The following values are all machine-learning estimates of the named functional's results, rather than calculations or measurements. Some random noise has been added.

For a vacancy on the Al sublattice adjacent to the Ba_Al substitutional defect in θ-Al2O3 (remark: all defects neutral), the pair binding energy at the estimated HSE06 level of theory is 3.63 eV.
If you need the pair binding energy for the Sc_i defect with Te at a site normally held by Se as its nearest neighbour in zinc-blende ZnSe (remark: all defects neutral), estimated HSE06 gives 0.9 eV.
With exchange and correlation described by estimated HSE06, the binding energy (energy released when two neutral defects form a neutral pair) for Na occupying one Sc site next to one N atom in place of a host O atom in bixbyite Sc2O3 is 0.7 eV.
Estimated HSE06 neutral complex binding energy for interstitial Na adjacent to substitutional F on the O site in cuprite Cu2O: 1.6 eV.
